Estimates, from a fitted model

# ML-estimated enthalpy of formation [eV atom⁻¹]; ML-estimated tensile modulus [GPa]; ML-estimated Debye temperature [K]; ML-estimated highest optical phonon frequency [cm^-1]; ML-estimated average atomic volume [Å³]
Nb₂Ni: -0.15, 198, 360, 315, 15.61
SCl2: -0.26, 13.3, 150, 500, 27.7
MgO₆: -0.70, 51, 400, 1310, 12.35
CsC₃: 0.11, 22.7, 170, 2410, 24.5
B₀.₂₄₂₅In₀.₇₂₇₅Se₂: -0.41, 29.0, 160, 689, 26.9
K₃GaN₂: -0.26, 47.0, 290, 611, 20.3
Na₉HS₄: -1.12, 42.6, 360, 556, 21.2
InAg(CrO₄)₂: -1.52, 61, 300, 909, 13.63
Mg₃Si₂Cl₁₄: -1.79, 25.3, 240, 522, 23.8
Ti₂Ru₃C₅: -0.27, 366, 630, 777, 10.11
RbCaNi₃Br₉: -1.22, 23.4, 150, 275, 27.8
Rb₂NaLaI₆: -1.68, 14.1, 110, 154, 45.9
Li₂NiSnSe₄: -0.75, 41.6, 220, 327, 22.3
ScBr₃ [R-3]: -1.99, 26.7, 170, 282, 30.3
TeS [R3m]: -0.01, 33.3, 170, 319, 27.5
Mg₅Al₃: -0.05, 62, 400, 318, 20.5
Cs₂TeRh₆: -0.10, 62, 160, 275, 22.3
Ta₅Co₄: -0.21, 270, 330, 339, 14.48
TlIO₂F₂: -1.11, 26.3, 150, 716, 18.07
Rb₄CdF₆: -2.79, 36.3, 230, 321, 20.4
Rb2NaYCl6: -2.45, 26.6, 210, 287, 29.7
Y₄Si₂₃Pd₆: -0.47, 158, 440, 421, 16.79
Ba₃N₂ [Ia-3]: -0.66, 36.8, 170, 413, 27.7
FeClS [P4/nmm]: -0.80, 45.6, 250, 447, 19.64
HfCo₂Si: -0.68, 249, 410, 305, 12.99
TaSiTe: -0.49, 93, 230, 433, 20.8
TiFe₁₁Ge₄: -0.18, 177, 410, 334, 12.45
Cd₃Ni₂: -0.06, 104, 260, 229, 16.87
Cs3Na(WO4)2: -2.34, 34.4, 200, 919, 20.5
Cr₂Ir₂O₇: -1.51, 267, 490, 750, 10.02
Cl₆K₂Nb: -1.91, 18.1, 180, 333, 27.2
K₂Rh₆W₃S₁₉: -0.68, 50, 230, 473, 20.9